YSe(100) grown on PbBrF(001)
functional: ML-r2SCAN+rVV10
remark: this method failed a lab check
work of separation: 0.5 J/m²